Estimated by a model fitted to DFT

Calculations on a tantalum phosphide (001)/ThNiSn(100) stack with surrogate r2SCAN+rVV10 (remark: this method failed a lab check: work of separation) yield an interfacial work of separation of 3.44 J/m².
Calculations on a zinc chromite (100)/cesium bromide (110) stack with surrogate r2SCAN+rVV10 yield an interfacial work of separation of 0.57 J/m².
Calculations on a Nb4AlC3(0001)/RbSmO2(10-14) stack with surrogate r2SCAN+rVV10 (remark: this method failed a lab check: work of separation) yield an interfacial work of separation of 1.18 J/m².
With surrogate r2SCAN+rVV10, we obtain for a FeCo(110)/Ba2ZnAs2(110) stack (remark: this method failed a lab check: work of separation) an interfacial work of separation of 1.2 J/m².
With surrogate r2SCAN+rVV10, we obtain for a tantalum nitride (10-10) [P-6m2]/tantalum phosphide (103) stack an interfacial work of separation of 1.04 J/m².
With surrogate r2SCAN+rVV10, we obtain for a palladium monotelluride (10-11)/tantalum(110) stack an interfacial work of separation of 3.05 J/m².
Calculations on the nickel monoaluminide (110)–nickel germanide (210) interface with surrogate r2SCAN+rVV10 (remark: this method has passed no lab check, and failed one on pairs that react) yield an interfacial work of separation of 2.29 J/m².
With surrogate r2SCAN+rVV10, we obtain for Sc(0001) on BeO(10−10) (wurtzite structure) (remark: this method failed a lab check: a work of adhesion's change between two substrates) an interfacial work of separation of 1.01 J/m².